Surrogate-model predictions (not first-principles results):

ML-r2SCAN+rVV10 with HSE06 band edges run on P-6m2 NbN(10-10) on Ima2 Ba2In2O5(100) (remark: this method failed a lab check) finished: n-SBH = 0.57 eV
ML-r2SCAN+rVV10 with HSE06 band edges run on Mo2GaC (0001) on top of InSb (110) (remark: this method failed a lab check) finished: n-SBH = -0.34 eV
ML-r2SCAN+rVV10 with HSE06 band edges run on P42/nmc Nb4O5(201) on P-43m Cu3NbSe4(110) (remark: this method failed a lab check) finished: n-SBH = 0.80 eV
ML-r2SCAN+rVV10 with HSE06 band edges run on BaPd (111) on top of In2O3 (100) (remark: this method failed a lab check) finished: n-SBH = -0.53 eV
ML-r2SCAN+rVV10 with HSE06 band edges run on ScAl3 (110) on top of TbPrO3 (010) (P2_1/c) (remark: this method failed a lab check; 4f levels left out) finished: n-SBH = 1.77 eV
ML-r2SCAN+rVV10 with HSE06 band edges run on BaNbO3 (100) on top of B6P (0001) (remark: this method failed a lab check) finished: n-SBH = 1.14 eV
ML-r2SCAN+rVV10 with HSE06 band edges run on TmAu (110) on top of ZrS2 (0001) (remark: this method failed a lab check; 4f levels left out) finished: n-SBH = 0.21 eV
ML-r2SCAN+rVV10 with HSE06 band edges run on Fe3Al2Si4 (010) on top of NaRhO2 (10-14) (remark: this method failed a lab check) finished: n-SBH = 1.63 eV
ML-r2SCAN+rVV10 with HSE06 band edges run on LaZn (110) on top of Li2S (110), lattice match 2 (remark: this method failed a lab check) finished: n-SBH = 0.88 eV
ML-r2SCAN+rVV10 with HSE06 band edges run on BaPd (010) on top of Ba2NF (10-14) (remark: this method failed a lab check) finished: n-SBH = 0.24 eV
ML-r2SCAN+rVV10 with HSE06 band edges run on Pt2B (0001) on top of AlGaN2 (010) [wurtzite (10-10)] (remark: this method failed a lab check) finished: n-SBH = 2.31 eV
ML-r2SCAN+rVV10 with HSE06 band edges run on Nb5Ge3 (110) on top of AlAs (100) (remark: this method failed a lab check) finished: n-SBH = 1.00 eV